formula & method & remark & ideal work of separation [J/m2] \\
\hline
film of cubic YSb(100) on cubic Cu3Au(111) & ML-r²SCAN+rVV10 & this method failed a lab check & 1.76 \\